These calculated values have been blurred a little, so none is exact.

With exchange and correlation described by approximate HSE06, the complex binding energy (> 0 is attractive) for P_Si^{+} + V_O^{0} -> (P_Si–V_O)^{+} for P substituting for Si paired with a vacancy on the O sublattice in quartz (SiO2) (P3221, no. 154) is 0.55 eV.
With the approximate HSE06 functional, the complex binding energy (> 0 is attractive) for E_F at the VBM for a vacancy on the Ga sublattice paired with interstitial F in α-GaN (remark: v_Ga–F_i can rearrange into a lower defect; F_i can rearrange into a lower defect) works out to about 2.3 eV.
In this work, the complex binding energy (> 0 is attractive) for Cl_O^{+} + N_O^{+} -> (Cl_O–N_O)^{2+} for Cl on O's site next to N on O's site in monoclinic ZrO2 (P21/c) (remark: the host may rearrange around Cl_O–N_O(+2)) at the approximate r2SCAN level is 0.4 eV.
Applied to Ga on Si's site next to P on Si's site in alpha-quartz SiO2 (P3221), approximate HSE06 gives the complex binding energy (> 0 is attractive) for E_F at the VBM as about 0.17 eV.
This section concerns B on C's site next to N on C's site in C (Fd-3m), whose complex binding energy (> 0 is attractive) for E_F at midgap in approximate HSE06 is about 2.28 eV.
For N on B's site next to a vacancy of B in h-BN (P63/mmc) (remark: v_B can rearrange into a lower defect), the complex binding energy (> 0 is attractive) for N_B^{0} + V_B^{-} -> (N_B–V_B)^{-} expected from approximate HSE06 is 1.7 eV.
In the case of Ti substituting for Hf paired with a vacancy on the O sublattice in monoclinic HfO2, the complex binding energy (> 0 is attractive) for Ti_Hf^{0} + V_O^{2+} -> (Ti_Hf–V_O)^{2+} from approximate HSE06 is 0.35 eV.
This section concerns O substituting for N paired with O substituting for N in β-Si3N4, whose complex binding energy (> 0 is attractive) for O_N^{+} + O_N^{+} -> (O_N–O_N)^{2+} in approximate HSE06 is about -0.8 eV.
Approximate PBE0 complex binding energy (> 0 is attractive) for Mg_Hf^{2-} + H_i^{+} -> (Mg_Hf–H_i)^{-} for Mg substituting for Hf paired with interstitial H in ferroelectric orthorhombic HfO2: 1.3 eV.
Here the complex binding energy (> 0 is attractive) for F_O^{0} + F_O^{0} -> (F_O–F_O)^{0} for F substituting for O paired with F substituting for O in cubic Sc2O3 (Ia-3, no. 206) is given by approximate PBE0 as about 0.49 eV.
Entry for Li substituting for Zn paired with Mg substituting for Zn in wurtzite ZnO (remark: Li_Zn probably holds its hole too weakly here): approximate HSE06 complex binding energy (> 0 is attractive) for E_F at the CBM = -0.03 eV.
Result for a substitutional In dopant paired with interstitial Li in diamond cubic Si (Fd-3m, no. 227), approximate HSE06 level, complex binding energy (> 0 is attractive) for E_F at the VBM: about 0.2 eV.
Within approximate r2SCAN, the complex binding energy (> 0 is attractive) for Ga_Zr^{-} + F_i^{-} -> (Ga_Zr–F_i)^{2-} for Ga on Zr's site next to interstitial F in monoclinic ZrO2 (P21/c) (remark: F_i can rearrange into a lower defect) comes to 0.46 eV.
As for Mg on Ga's site next to Zn on Ga's site in zinc-blende GaAs (F-43m), the complex binding energy (> 0 is attractive) for E_F at the CBM with approximate HSE06 comes out at 0.29 eV.
Approximate HSE06 predicts the complex binding energy (> 0 is attractive) for E_F at midgap for a substitutional P dopant paired with a substitutional Si dopant in Ge-I to be about 0.2 eV.
